{"formula": "orthorhombic Ni3Ca4O10", "sg": "#61", "xc": "ML-r2SCAN", "G [GPa]": 69}
{"formula": "β-Ga1.75In0.25O3–β-Al1.25In0.5Ga0.25O3 heterointerface, pseudomorphic on β-In0.25Ga1.75O3(010)", "xc": "an ML model of a dielectric-dependent hybrid + SOC", "remark": "this method failed a lab check", "conduction-band edge of β-Al1.25In0.5Ga0.25O3 above that of β-In0.25Ga1.75O3 [eV]": 0.65}
{"formula": "amorphous Co0.61Nb0.17Si0.12B0.1 alloy", "xc": "ML-r2SCAN", "remark": "a learned potential made the glass", "ΔEf [eV per atom]": -0.10}
{"formula": "rhombohedral Mo6LiNa3Se8", "sg": "#148", "xc": "ML-r2SCAN+rVV10", "CBM effective mass [m_0]": 2.05}
{"formula": "amorphous Hf86Al9S5 oxynitride with 60% N", "xc": "ML-r2SCAN", "remark": "a learned potential made the glass", "static relative permittivity εr": 24.1}
{"formula": "Ti3Zr2Si4", "sg": "P21/c", "case": "(100) surface", "xc": "ML-r2SCAN", "work function Φ [eV]": 4.82}
{"formula": "hexagonal Ir3Ca5O12", "sg": "#189", "xc": "ML-HSE06", "estimated band gap [eV]": 0.15}
{"formula": "triclinic Cd3Mg8Te11", "sg": "#1", "xc": "ML-r2SCAN", "ΔHf [eV per atom]": -0.90}
{"formula": "orthorhombic CuCo5Sc6", "sg": "#71", "xc": "ML-r2SCAN", "G [GPa]": 61}
{"formula": "W9Se6S11", "sg": "C2/m", "xc": "ML-r2SCAN+rVV10", "CBM effective mass [m_0]": 0.68}
{"formula": "Zn2TeSe", "sg": "I-42d", "case": "H on Te's site, in the growth that favours it most", "xc": "ML-r2SCAN+rVV10 with HSE06 band edges", "remark": "further charges may be stable", "midgap formation energy [eV]": 2.08}
{"formula": "monoclinic Mo6HfS14I4Br2Cl6", "sg": "#12", "xc": "ML-r2SCAN+D4", "compression modulus [GPa]": 17.9}
{"formula": "a-Ba0.52H0.4O0.08 (density 2.581 g/cm³)", "xc": "ML-r2SCAN+rVV10", "remark": "a learned potential made the glass", "ΔEf [eV per atom]": -0.76}
{"formula": "a-Se0.53As0.21Te0.17Si0.09", "xc": "ML-r2SCAN+D3", "remark": "a learned potential made the glass", "estimated band gap Eg excluding band-tail states [eV]": 1.55}
{"formula": "monoclinic Y2W2HgS2", "sg": "#6", "xc": "ML-r2SCAN", "ΔHf [eV per atom]": -1.04}
{"formula": "Ta3Co5", "sg": "Cmcm", "case": "(111) surface", "xc": "ML-r2SCAN", "work function Φ [eV]": 4.31}
{"formula": "Bi on a ZnTe (001) substrate", "xc": "ML-r2SCAN", "interfacial energy [J m⁻²]": 0.56}
{"formula": "film of TiW (110) [bcc (110)] on CsS (010)", "xc": "ML-r2SCAN+rVV10 with HSE06 band edges", "remark": "this method failed a lab check", "n-SBH [eV]": 1.61}
{"formula": "Rh (111)/MoTe2 monolayer contact", "xc": "ML-r2SCAN+rVV10 with HSE06 band edges", "remark": "this method failed a lab check", "n-SBH [eV]": 0.81}
{"formula": "tetragonal Sc8Mg48CuLi7O64", "sg": "#139", "xc": "ML-r2SCAN", "hole mass [m_0]": 16.0}
{"formula": "SrTiO3 (100)/ZnGeN2 (100) junction", "xc": "ML-r2SCAN+rVV10 with HSE06 band edges", "valence-band edge of SrTiO3 above that of ZnGeN2 [eV]": -0.91}
{"formula": "BaRu4As12", "sg": "Im-3", "case": "(110) surface", "xc": "ML-r2SCAN", "work function Φ [eV]": 4.40}
{"formula": "monoclinic GeMo7S16", "sg": "#8", "xc": "ML-r2SCAN", "compression modulus [GPa]": 44.1}
{"formula": "Fe (110) on CoSi2 (111)", "xc": "ML-r2SCAN+rVV10", "remark": "this method failed a lab check", "ideal work of separation (W_sep) [J m⁻²]": 4.17}
{"formula": "triclinic Cu2GaVLaCa2O10", "sg": "#2", "xc": "ML-r2SCAN+U and HSE06", "static relative permittivity": 30.1}
{"formula": "tetragonal Mn2CaGeN4", "sg": "#121", "xc": "ML-r2SCAN", "ΔHf [eV per atom]": -0.52}
{"formula": "a-Sn0.51Si0.43Sr0.06O1.94", "xc": "ML-r2SCAN+rVV10", "remark": "a learned potential made the glass", "Young's modulus E [GPa]": 83}
{"formula": "rhombohedral PtS2", "sg": "#166", "case": "neutral Pt vacancy defect (Vac_Pt), at the Pt-rich extreme", "xc": "ML-r2SCAN+rVV10", "E_f [eV]": 4.05}
{"formula": "Pb (111) on WSi2 (101)", "xc": "ML-r2SCAN+rVV10", "remark": "this method failed a lab check", "ideal work of separation (W_sep) [J m⁻²]": 1.43}
{"formula": "rhombohedral Ag18YSr2Ba6", "sg": "#166", "xc": "ML-r2SCAN", "bulk resistivity at room temperature [micro-ohm cm]": 47}
{"formula": "P-3m1 Ta2C(01-11) on Fm-3m RbI(100)", "xc": "ML-r2SCAN+rVV10", "remark": "this method failed a lab check", "separation work [J m⁻²]": 0.50}
{"formula": "KTaO3/NaSbO3 on NaNbO3(001)", "xc": "an ML model of a dielectric-dependent hybrid + SOC", "remark": "this method failed a lab check", "conduction-band edge of NaSbO3 above that of KTaO3 [eV]": -0.92}